Estimates, from a fitted model

Columns: ML-estimated band gap [eV]; ML-estimated Debye temperature [kelvins]; ML-estimated heat conductivity [W/(m K)]; ML-estimated enthalpy of formation from the elements [eV/atom]
praseodymium erbium copper sulfide PrErCuS$_3$ = 1.78, 285, 0.97, -1.89
CuAl0.05Ga0.95Te2 = 1.32, 228, 5.1, -0.37
rubidium mercury iodide Rb$_2$Hg$_3$I$_8$ = 2.53, 91.4, 0.290, -0.74
magnesium manganese oxide MgMnO$_2$ = 4.29, 672, 8.7, -2.58
InAs0.977Sb0.023 = 0.37, 244, 14.1, -0.29
Ni$_2$C$_5$SeO$_5$ = 2.68, 292, 3.93, -0.63
O$_5$H$_4$Te$_4$Br$_2$ = 2.55, 190, 1.52, -0.74
AgGaTe$_{1.5}$S$_{0.5}$ = 1.54, 190, 0.80, -0.39
Cu8S6Sn = 1.24, 269, 0.96, -0.31
zinc cadmium telluride Zn$_{0.94}$Cd$_{0.06}$Te = 2.22, 220, 6.0, -0.59
K$_5$Na$_6$B$_{11}$O$_{22}$ = 5.72, 410, 1.95, -2.53
KNb₃SeSO₁₂ = 3.32, 357, 1.57, -2.25
zinc manganese oxide Zn$_{0.56}$Mn$_{0.44}$O = 3.13, 441, 7.3, -1.92
ordered Ag$_2$Te$_{0.5}$S$_{2.5}$ = 1.29, 193, 3.26, -0.11
PINF = 4.02, 153, 1.99, -1.01
Nb$_{11}$(CaO$_{15}$)$_2$ = 3.51, 460, 2.07, -2.94
Zn₃NTl₀.₂₇₇₂O₀.₁₁₈₈ = 1.10, 285, 5.01, -0.05
Li$_8$Ce$_2$Br$_{18}$O$_{53}$ = 3.38, 256, 1.52, -0.56
lanthanum yttrium hydride La$_{0.56}$Y$_{0.44}$H$_3$ = 2.23, 430, 3.70, -0.62
palladium chloride PdCl$_4$ = 1.42, 166, 3.26, -0.41
TbLuV$_2$Bi$_2$O$_{11}$ = 2.74, 331, 2.03, -2.59
LiSc(TeO$_3$)$_2$ = 4.20, 318, 1.56, -2.03
Ba3Ga2Ni4Se10 = 0.80, 220, 0.95, -1.06
Cs$_2$Zn$_3$(Ag$_4$O$_7$)$_4$ = 1.19, 276, 3.38, -0.38